# Values estimated by a neural network for known or invented materials

compound & space group & functional & remark & result \\
\hline
glassy Ge$_{33}$Sb$_{15}$Te$_{23}$S$_{29}$ & - & ML-r²SCAN+rVV10 & a learned potential made the glass & Young modulus 26.7 GPa \\
tetragonal LaGdP$_{2}$Pt$_{2}$ & No. 139 & ML-r²SCAN & - & estimated bandgap energy 0.00 eV \\
Al$_{0.1875}$Ga$_{0.8125}$As$_{0.6875}$P$_{0.3125}$/In$_{0.125}$Al$_{0.875}$As$_{0.25}$P$_{0.75}$ heterojunction, (001) orientation, at the in-plane lattice constant of GaAs & - & ML-HSE06 + spin-orbit coupling & this method failed a lab check & conduction-band edge of In$_{0.125}$Al$_{0.875}$As$_{0.25}$P$_{0.75}$ above that of Al$_{0.1875}$Ga$_{0.8125}$As$_{0.6875}$P$_{0.3125}$ -0.38 eV \\
Ni$_{2}$Si (100)/PtS$_{2}$ (0001) interface & - & ML-r²SCAN+rVV10 with HSE06 band edges & this method failed a lab check & Schottky barrier to the conduction band 0.56 eV \\